Output of a DFT surrogate for possibly hypothetical materials (not first-principles results)

## non-crystalline S₄₃Ga₃₂Se₂₀Sb₅
ML-r2SCAN+D3 results
remark: a learned potential made the glass
form. energy: -0.55 eV per atom